Compound, Space group, Theory, Result
lithium yttrium polyphosphate, "C2/c, #15", ML-r2SCAN+U and HSE06, optical permittivity ε_opt 2.5
ZrIrBi, "F-43m, #216", ML-HSE06, optical permittivity ε_opt 16
La5Hf4Th6Ta2Nb3O40, "I-42m, #121", ML-r2SCAN, ε∞ (r2SCAN) 4.6
K2SeO4, Pnma, ML-r2SCANh, optical permittivity ε_opt 2.3
AlSi2BP4, "I-42m, #121", ML-r2SCAN, ε∞ (r2SCAN) 10
SrSmCuO3Cl, "P4/nmm, #129", ML-r2SCAN and HSE06, optical permittivity ε_opt 4.1
Al2Si3SnGe15, "I-42m, #121", ML-r2SCAN, optical permittivity ε_opt 16
Zr2TiV4Pb6O22, "Fdd2, #43", ML-r2SCAN, optical permittivity ε_opt 5.2
CaBe2SnGe2As6, "I-4, #82", ML-HSE06, optical permittivity ε_opt 11
Mg2Cd3InSn2S3N5, "P1, #1", ML-r2SCAN, optical permittivity ε_opt 6.3
Ca12Se9SO2, "P-1, #2", ML-r2SCAN and r2SCAN+rVV10, optical permittivity ε_opt 4.9
NaPu2NiRuF12, P-1, ML-HSE06, optical permittivity ε_opt 2.7